ML estimates for real and hypothetical materials (not first-principles results):

Compound; Space group; Theory; Electron effective mass [m₀]
cubic Gd₂Ge₂O₇; -; ML-DFT-r2SCAN; 0.38
orthorhombic ScTa₃O₉; Cmcm, #63; ML-DFT-r2SCAN; 0.96
NiSO4; P2/c; ML-DFT-r2SCAN; 16.7
triclinic Ti₂GePd₃O₁₂; P1̄, #2; ML-DFT-r2SCAN; 1.10